Within ML-r2SCAN+U, K3Cu3W2Br8Cl8 [C222, no. 21] is found to have a slope of ln(magnetic moment) vs. ln(volume) of 0.11.

Li3V2N4 [I-4] was studied in ML-DFT-r2SCAN, where its slope of ln(magnetic moment) vs. ln(volume) equals 0.96.

Ce14Al3Zn21Co5Ge30 [Pmmm] was studied in ML-DFT-r2SCAN, where its slope of ln(magnetic moment) vs. ln(volume) equals 2.02.

Within ML-DFT-r2SCAN, AlZnFe2Co2RuRh [P4mm] is found to have a slope of ln(magnetic moment) vs. ln(volume) of 0.60.

Within ML-DFT-r2SCAN, the Fe-Mn-In compound Fe2MnIn [I4/mmm, no. 139] is found to have a slope of ln(magnetic moment) vs. ln(volume) of 0.59.

Pb6CoSe2 [P-62m] was studied in ML-DFT-r2SCAN, where its slope of ln(magnetic moment) vs. ln(volume) equals 3.59.

the iron copper phosphide FeCu2P3 [P4/mmm, no. 123] was studied in ML-DFT-r2SCAN, where its slope of ln(magnetic moment) vs. ln(volume) equals 4.17.

Co2(PO4)3 [R-3c, no. 167] was studied in ML-r2SCAN+U, where its slope of ln(magnetic moment) vs. ln(volume) equals 0.23.

ScAl3Cr4Ir4Ru4 [F-43m, no. 216] was studied in ML-DFT-r2SCAN, where its slope of ln(magnetic moment) vs. ln(volume) equals 1.81.

the titanium beryllium vanadium telluride TiBe2VTe6 [R3, no. 146] was studied in ML-r2SCAN+rVV10, where its slope of ln(magnetic moment) vs. ln(volume) equals 0.47.

CoRhTeO6 [C2/c] was studied in ML-r2SCAN+U, where its slope of ln(magnetic moment) vs. ln(volume) equals 0.13.

Within ML-DFT-r2SCAN, Ba2Cu(AsO4)2 [P-1, no. 2] is found to have a slope of ln(magnetic moment) vs. ln(volume) of 0.03.

Within ML-DFT-r2SCAN, V6RhAu [Pm-3] is found to have a slope of ln(magnetic moment) vs. ln(volume) of 6.93.

Within ML-r2SCAN+rVV10, C10H14CoN8O2 [P-1] is found to have a slope of ln(magnetic moment) vs. ln(volume) of -0.02.

Within ML-r2SCAN+U, the copper calcium fluoride Cu3CaF8 [R-3, no. 148] is found to have a slope of ln(magnetic moment) vs. ln(volume) of 0.04.

the Cr-Fe-Bi compound CrFe2Bi [I4/mmm, no. 139] was studied in ML-DFT-r2SCAN, where its slope of ln(magnetic moment) vs. ln(volume) equals 0.79.

Within ML-r2SCAN+U, Ba2Zr4SnMoO14 [Pnma] is found to have a slope of ln(magnetic moment) vs. ln(volume) of 0.16.

MgVZn2Sn2 [Pmn21] was studied in ML-DFT-r2SCAN, where its slope of ln(magnetic moment) vs. ln(volume) equals 1.91.

Within ML-DFT-r2SCAN, NiNb4Se2S4 [P2/m, no. 10] is found to have a slope of ln(magnetic moment) vs. ln(volume) of 1.57.

CdMnO3 [R-3] was studied in ML-r2SCAN+U, where its slope of ln(magnetic moment) vs. ln(volume) equals 0.40.

Within ML-r2SCAN+U, the copper manganese chromium oxide CuMnCr2O6 [P321, no. 150] is found to have a slope of ln(magnetic moment) vs. ln(volume) of 0.42.

Within ML-DFT-r2SCAN, Sc9Cr3CdHg2S21 [Pba2, no. 32] is found to have a slope of ln(magnetic moment) vs. ln(volume) of 0.23.

the europium vanadium sulfide EuVS4 [I4_1/amd, no. 141] was studied in ML-DFT-r2SCAN, where its slope of ln(magnetic moment) vs. ln(volume) equals 0.12.

the barium rhodium iridium antimonide Ba2Rh3IrSb4 [P-4m2, no. 115] was studied in ML-DFT-r2SCAN, where its slope of ln(magnetic moment) vs. ln(volume) equals 2.83.

Within ML-DFT-r2SCAN, the cesium cobalt sulfide CsCo2S2 [I-4m2, no. 119] is found to have a slope of ln(magnetic moment) vs. ln(volume) of 0.35.

Within ML-DFT-r2SCAN, Zr3Cu20Au [Cmmm] is found to have a slope of ln(magnetic moment) vs. ln(volume) of 2.31.

Within ML-r2SCAN+U, the strontium indium chromium oxide Sr2InCrO6 [C2/m, no. 12] is found to have a slope of ln(magnetic moment) vs. ln(volume) of 0.98.

the bismuth manganese selenide Bi2MnSe4 [P-1, no. 2] was studied in ML-DFT-r2SCAN, where its slope of ln(magnetic moment) vs. ln(volume) equals 0.09.

Mo6H18FeHgN4S5Sb2 [P-1, no. 2] was studied in ML-r2SCAN+rVV10, where its slope of ln(magnetic moment) vs. ln(volume) equals 0.07.

Within ML-r2SCAN+U, the yttrium nickel zirconium sulfide Y2NiZrS6 [Fm-3m, no. 225] is found to have a slope of ln(magnetic moment) vs. ln(volume) of 0.27.

the calcium cobalt carbide Ca2CoC4 [Ibam, no. 72] was studied in ML-DFT-r2SCAN, where its slope of ln(magnetic moment) vs. ln(volume) equals 2.59.